Machine-learning estimates for known or invented materials.

crystal  space group  system  theory  remark  result
Ba2Ca2Sb2O  I4/mmm  -  ML-DFT-HSE06  -  predicted least direct gap 1.00 eV
ordered Rb1.5Li0.5CeS3  C2/m  -  ML-r²SCAN + SOC  -  valence spin splitting 0.00 meV
LuCd4Te3S3  Cmc21  at T = 300 K  ML-r²SCAN+rVV10  -  lattice thermal diffusivity 1.15 mm²/s
TaVBi  P-62m  -  ML-DFT-r2SCAN  -  interband ε2 (5 eV) 11.9
Ca2(SeO3)(SeO4)  Cm  -  ML-r²SCAN+U+rVV10 shifted to the HSE06 gap  -  birefringence at long wavelengths 0.095
Ti6V4GeS14  R-3m  -  ML-DFT-r2SCAN  -  interband ε2 (1 eV) 12.9
CrIrTa  Pnma  -  ML-DFT-r2SCAN  -  resistivity times mean free path along worst axis 37.3 ×10⁻¹⁶ Ω m²
Zn2FeWO6  P1  -  ML-r²SCAN+U  -  vibrational free energy (200 K) 50.5 meV/atom
Al4SnSb2Se  I-42m  at T = 300 K  ML-r²SCAN+rVV10  -  frequency below which heat is carried (50%) 46.6 cm-1
Sr2YZn4Sn4  Immm  -  ML-DFT-r2SCAN  -  colour CIELAB (L*) 76.6
Ba5CaTe6  C2/m  -  ML-DFT-HSE06  -  reflectance below the gap 0.157
Ba2TiGe2O8  P4bm  -  ML-r²SCAN shifted to the HSE06 gap  -  refractive index at long wavelengths 1.79
ZrTi2Zn3  P4/mmm  -  ML-DFT-r2SCAN  -  resistivity times mean free path along best axis 41.3 ×10⁻¹⁶ Ω m²
ordered Sn0.5Si0.5F3  R-3m  -  ML-r²SCAN+rVV10  -  net magnetic moment 0.000 μB/atom
ZrPtAu  P-6m2  neutral gold monovacancy  ML-DFT-r2SCAN  -  change of the net moment by a vacancy -0.002 μB
Sr3Ni4Rh2  C2/m  -  ML-DFT-r2SCAN  -  plasmonic quality −ε1/ε2 at 633 nm 0.17
scandium(III) sulfide (001) deposited on sodium hydride (100)  -  -  ML-r²SCAN+rVV10  -  interface dipole 1.57 eV
K2Si2O5  C2/c  at T = 300 K  ML-r²SCAN+rVV10  -  lattice thermal conductivity (c) 1.71 W/(m K)
Y6Ta12As5PtS6  C2/m  -  ML-DFT-r2SCAN  -  width of hyperbolic range 0.000 eV
Hf2Au/cadmium telluride (001)  -  -  ML-r²SCAN with HSE06 band edges  this method failed a lab check  hole barrier 0.92 eV
ScZr4N4  I4/m  -  ML-DFT-r2SCAN  -  interband ε2 (3 eV) 6.41
Sc4PtSnO  Cmcm  -  ML-DFT-r2SCAN  -  interband ε2 (3 eV) 10.9
K2BeSe2  Ibam  -  ML-r²SCAN shifted to the HSE06 gap + SOC  -  efficiency of an ideal solar cell 0.5 μm thick by direct absorption 0.5 %
Rb5AuBi2  R-3m  -  ML-r²SCAN+rVV10  -  cohesive energy 2.13 eV/atom